Estimates from a network trained on simulations (not first-principles results)

Q: What does ML-r2SCAN+rVV10 give for an α-Ta(110)/CaFe2O4-type SrIn2O4(001) junction (remark: this method failed a lab check)?
A: The ideal work of separation (W_sep) is 3.0 J m-2.

Q: What does ML-r2SCAN+rVV10 give for a tetragonal Ag2BaGeS4(001)/NaCl-type LaBi(100) junction (remark: this method failed a lab check)?
A: The ideal work of separation (W_sep) is 0.7 J m-2.

Task: estimate the ML-r2SCAN+rVV10 result for a bcc Na(100)/tetragonal K2MgH4(001) junction, lattice match 2 (remark: this method failed a lab check).
Answer: ideal work of separation (W_sep) 0.1 J m-2

Task: estimate the ML-r2SCAN+rVV10 result for I4/mmm In(110) on Fm-3m SrO(100) (remark: this method failed a lab check).
Answer: ideal work of separation (W_sep) 0.7 J m-2

Task: estimate the ML-r2SCAN+rVV10 result for a tetragonal CuInSe2(110)/cubic GaP(110) junction (remark: this method failed a lab check).
Answer: ideal work of separation (W_sep) 1.4 J m-2

Q: What does ML-r2SCAN+rVV10 give for a cubic LaB6(111)/hexagonal LaGa2(10-12) junction (remark: this method failed a lab check)?
A: The ideal work of separation (W_sep) is 1.7 J m-2.

Q: What does ML-r2SCAN+rVV10 give for an orthorhombic LaRh(010)/tetragonal SrS2(001) junction (remark: this method failed a lab check)?
A: The ideal work of separation (W_sep) is 2.6 J m-2.

Task: estimate the ML-r2SCAN+rVV10 result for a hexagonal BeO(10-10)/orthorhombic Ag3Sn(100) junction (remark: this method failed a lab check).
Answer: ideal work of separation (W_sep) 0.6 J m-2

Q: What does ML-r2SCAN+rVV10 give for P63mc BeO(10-10) on F-43m FeAs(110), fit 2 (remark: this method failed a lab check)?
A: The ideal work of separation (W_sep) is 0.5 J m-2.

Task: estimate the ML-r2SCAN+rVV10 result for Pmmn Cu3Sn(001) on P6422 TaSi2(0001) (remark: this method failed a lab check).
Answer: ideal work of separation (W_sep) 2.6 J m-2

Q: What does ML-r2SCAN+rVV10 give for a rock-salt ThP(100)/spinel Co3O4(100) junction (remark: this method failed a lab check)?
A: The ideal work of separation (W_sep) is 3.9 J m-2.

Task: estimate the ML-r2SCAN+rVV10 result for R-3m PtCoO2(0001) on Ibam Ba2ZnBi2(010) (remark: this method failed a lab check).
Answer: ideal work of separation (W_sep) 2.8 J m-2

Q: What does ML-r2SCAN+rVV10 give for a cubic InP(100)/monoclinic SrAl4O7(110) junction (remark: this method failed a lab check)?
A: The ideal work of separation (W_sep) is 1.3 J m-2.

Q: What does ML-r2SCAN+rVV10 give for Pm-3m NiAl(111) on P2/c GdTaO4(010) (remark: this method failed a lab check)?
A: The ideal work of separation (W_sep) is 1.1 J m-2.

Q: What does ML-r2SCAN+rVV10 give for a zircon-type TaBO4(110)/orthorhombic NiGe(001) junction, lattice match 3 (remark: this method failed a lab check)?
A: The ideal work of separation (W_sep) is 1.0 J m-2.

Q: What does ML-r2SCAN+rVV10 give for a cubic CoCr2O4(111)/β′-TaRu(101) junction (remark: this method failed a lab check)?
A: The ideal work of separation (W_sep) is 3.1 J m-2.

Q: What does ML-r2SCAN+rVV10 give for Pm-3m SrMg(111) on Fm-3m VH2(111) (remark: this method failed a lab check)?
A: The ideal work of separation (W_sep) is 1.5 J m-2.

Q: What does ML-r2SCAN+rVV10 give for a cubic CaF2(110)/tetragonal Cs2HgO2(001) junction (remark: this method failed a lab check)?
A: The ideal work of separation (W_sep) is 0.5 J m-2.

Task: estimate the ML-r2SCAN+rVV10 result for a tetragonal AlGaAs2(100) [zincblende (110)]/trigonal Tm2O2S(0001) junction, lattice match 2 (remark: this method failed a lab check).
Answer: ideal work of separation (W_sep) 0.8 J m-2

Task: estimate the ML-r2SCAN+rVV10 result for P6/mmm YGa2(10-11) on Pnma CaSnO3(001), fit 2 (remark: this method failed a lab check).
Answer: ideal work of separation (W_sep) 2.2 J m-2

Q: What does ML-r2SCAN+rVV10 give for a cubic ZnSe(110)/cubic Tl2PtCl6(111) junction (remark: this method failed a lab check)?
A: The ideal work of separation (W_sep) is 0.3 J m-2.

Q: What does ML-r2SCAN+rVV10 give for a cubic MgAu(100)/rhombohedral InF3(10-11) junction (remark: this method failed a lab check)?
A: The ideal work of separation (W_sep) is 2.4 J m-2.

Task: estimate the ML-r2SCAN+rVV10 result for P213 RuSi(110) on R-3m Ba3V2O8(01-12), fit 2 (remark: this method failed a lab check).
Answer: ideal work of separation (W_sep) 1.0 J m-2

Task: estimate the ML-r2SCAN+rVV10 result for a hexagonal WB2(0001)/β-Mg2Si(111) junction (remark: this method failed a lab check).
Answer: ideal work of separation (W_sep) 2.4 J m-2

Task: estimate the ML-r2SCAN+rVV10 result for a cubic Na2S(111)/tetragonal AgGaSe2(101) junction (remark: this method failed a lab check).
Answer: ideal work of separation (W_sep) 0.5 J m-2

Task: estimate the ML-r2SCAN+rVV10 result for P63/mmc CrSb(10-10) on Fm-3m GeTe(100) (remark: this method failed a lab check).
Answer: ideal work of separation (W_sep) 0.8 J m-2

Task: estimate the ML-r2SCAN+rVV10 result for Cmcm MgTi2O5(023) on I41/amd Mo2N(001) (remark: this method failed a lab check).
Answer: ideal work of separation (W_sep) 1.7 J m-2

Task: estimate the ML-r2SCAN+rVV10 result for a tetragonal Cu2WS4(001)/rhombohedral Y6WO12(01-12) junction, lattice match 2 (remark: this method failed a lab check).
Answer: ideal work of separation (W_sep) 0.5 J m-2

Task: estimate the ML-r2SCAN+rVV10 result for a tetragonal Sn(101)/orthorhombic CaTiO3(001) junction, lattice match 2 (remark: this method failed a lab check).
Answer: ideal work of separation (W_sep) 0.6 J m-2

Q: What does ML-r2SCAN+rVV10 give for a cubic ScB12(100)/hexagonal MnAs(10-10) junction (remark: this method failed a lab check)?
A: The ideal work of separation (W_sep) is 1.8 J m-2.

Q: What does ML-r2SCAN+rVV10 give for I4/mmm In(110) on R-3m Bi2Te3(0001) (remark: this method failed a lab check)?
A: The ideal work of separation (W_sep) is 0.4 J m-2.

Task: estimate the ML-r2SCAN+rVV10 result for P63/mmc Be(0001) on P42/mnm RuO2(110) (remark: this method failed a lab check).
Answer: ideal work of separation (W_sep) 3.4 J m-2